Task: estimate the ML-r²SCAN+rVV10 result for the (11-1) facet of P$_3$SO$_2$F$_9$ (P2$_1$/c).
Answer: VBM depth below vacuum 8.1 eV

Q: What does ML-DFT (r2SCAN) give for the (021) surface of Na9Li3B4Te12 (P1)?
A: The VBM depth below vacuum is 4.6 eV.

Q: What does ML-DFT (r2SCAN) give for the (130) surface of Nb2WO5I6 (C2)?
A: The VBM depth below vacuum is 6.0 eV.

Task: estimate the ML-r²SCAN+rVV10 result for the (010) facet of P$_3$N$_3$Br$_3$F$_3$ (Cmc2$_1$).
Answer: VBM depth below vacuum 7.5 eV